None of the values below was calculated or measured; each is a machine-learned estimate of what the named method would yield. Some random noise has been added.

Based on surrogate r2SCAN, the segregation energy for the Zn_i defect at the interface that Si(001) forms with K (remark: an idealized interface) is estimated at -1.9 eV.
Note on a substitutional Sb atom at the Si(111) face beneath a layer of Li (remark: an idealized interface): interfacial segregation energy with surrogate r2SCAN is -1.7 eV.
In surrogate r2SCAN, the interface segregation energy associated with one Al atom in an interstitial position placed at the HfGe (FeB type)-on-Si(110) interface (remark: an idealized interface) is about -2.52 eV.
We consider a substitutional N atom at the Pt5Ga3 (relaxed from COD 1523253)/Si(001) interface (remark: an idealized interface), for which the surrogate r2SCAN segregation energy per atom (most stable interface position minus a position inside the semiconductor) is -2.4 eV.
Question: For Pd at an interstitial site at the buried interface of Li-covered Si(001) (remark: an idealized interface), what is the segregation energy per dopant atom in surrogate r2SCAN? Answer: -2.3 eV.
Modelling As substituting for Si at the Pt3Si/SiGe(001) interface (remark: an idealized interface) with surrogate r2SCAN, one finds that the minimum segregation energy (interface minus semiconductor interior, at the most favourable site) is -0.99 eV.
Surrogate r2SCAN | the B interstitial at the interface between Ti2Pd3 and Si(001) (remark: an idealized interface) | interface segregation energy | about -3.59 eV
For an interface between Ta (bcc) and Ge(001) containing an interstitial Ag atom (remark: an idealized interface), we find the surrogate r2SCAN segregation energy (final minus initial energy as the dopant leaves the semiconductor interior for the best interface site) to be -2.10 eV.
According to surrogate r2SCAN, the segregation energy (final minus initial energy as the dopant leaves the semiconductor interior for the best interface site) for the Zn_Ge substitutional defect at the buried interface of ZrSi-covered Ge(001) (remark: an idealized interface) equals -1.4 eV.
What does surrogate r2SCAN give for the best-site segregation energy (interface minus semiconductor interior) of Se on a host lattice site at the interface of Si(110) with an overlayer of Al (remark: an idealized interface)? -2.7 eV.
Evaluating the interface segregation energy (referenced to the dopant inside the semiconductor, negative if the best interface site attracts it) for the NbB/Si(111) interface with one Cu atom in an interstitial position (remark: an idealized interface) with surrogate r2SCAN gives -1.7 eV.
